Estimated by a model fitted to DFT

compound	theory	remark	work of separation [J m⁻²]
P4/nmm BaHCl(001) on R-3m KNdTe2(10-11)	estimated r2SCAN+rVV10	-	0.24
SrMg2As2 (10-11) with a Ru (0001) overlayer	estimated r2SCAN+rVV10	this method failed a lab check: work of separation	1.66
Fm-3m Co2MnAl(110) on Im-3m Na(110)	estimated r2SCAN+rVV10	-	1.34
Fm-3m Pd(100) on C2/c Y2GeO5(20-1)	estimated r2SCAN+rVV10	this method failed a lab check: work of separation	1.25
RbI (100) with a MgO2H2 (0001) overlayer	estimated r2SCAN+rVV10	-	0.26
Cu2HgGeS4 (110) with a MgPd (110) overlayer	estimated r2SCAN+rVV10	this method failed a lab check: work of separation	1.6
TmAu (111) with an AlTi4N3 (0001) overlayer	estimated r2SCAN+rVV10	-	3.29
Pd2B (110) with a Ti2GaN (0001) overlayer	estimated r2SCAN+rVV10	-	3.96
Nb(110) on CaWO4(001) (scheelite structure)	estimated r2SCAN+rVV10	this method failed a lab check: a work of adhesion's change between two substrates	1.61
TaSi2 (0001) with a HfB2 (0001) overlayer	estimated r2SCAN+rVV10	-	5.2
Pnma SrNbO3(010) on P-4m2 Si3Ge(112) [diamond structure (110)]	estimated r2SCAN+rVV10	this method failed a lab check: work of separation	1.81
LaRh2 (100) with an YGa2 (10-11) overlayer	estimated r2SCAN+rVV10	-	2.74
Fm-3m Ir2P(111) on I4/m Hf5Te4(110)	estimated r2SCAN+rVV10	-	2.01
MgS (100) with a ZnGa2Se4 (100) overlayer	estimated r2SCAN+rVV10	-	0.19
Pnma Ca2Sn(001) on P42/nmc ZrO2(001)	estimated r2SCAN+rVV10	-	1.18
Sb2Se3 (100) with a KMgF3 (100) overlayer	estimated r2SCAN+rVV10	-	0.24
Os (0001) with a Pd3Sn (111) overlayer	estimated r2SCAN+rVV10	-	3.98
LaCuOSe (100) with a TiN (100) overlayer	estimated r2SCAN+rVV10	this method failed a lab check: work of separation	1.07
Cu2ZnSnSe4 (100) with a CaZrO3 (010) overlayer	estimated r2SCAN+rVV10	-	0.56
ZrW2 (110) with a Nb3Sn (110) overlayer	estimated r2SCAN+rVV10	-	6.75
Fm-3m Au(111) on Pm-3n W(110)	estimated r2SCAN+rVV10	-	4.04
Hf(0001) on NiSi(111) (MnP structure)	estimated r2SCAN+rVV10	this method has passed no lab check, and failed one on pairs that react	4.32
RuAl (110) on YTaO4 (010) (M′-fergusonite structure)	estimated r2SCAN+rVV10	this method failed a lab check: a work of adhesion's change between two substrates	1.15
Bi2Te3 (0001) with a Pd7Se2 (001) overlayer	estimated r2SCAN+rVV10	this method failed a lab check: work of separation	1.02
tetragonal HfO2 (100) with a NdHg (100) overlayer	estimated r2SCAN+rVV10	this method failed a lab check: work of separation	1.73
NdPt2 (110) with a SrPd2 (110) overlayer	estimated r2SCAN+rVV10	-	3.25
Cmcm CaTi2O4(010) on I4/mcm Zr2Ni(110)	estimated r2SCAN+rVV10	-	3.18
ZnO (10-10) with a Ta2Se (001) overlayer	estimated r2SCAN+rVV10	this method failed a lab check: work of separation	0.62
Ag (110) with a MoB (001) overlayer	estimated r2SCAN+rVV10	-	2.24
Zr3GeO8 (103) with a Zn (0001) overlayer	estimated r2SCAN+rVV10	this method failed a lab check: work of separation	1.2
ThNi2 (0001) with a Mo5Si3 (100) overlayer	estimated r2SCAN+rVV10	-	4.53
HfTe2 (0001) with a PtGe2 (110) overlayer	estimated r2SCAN+rVV10	-	0.36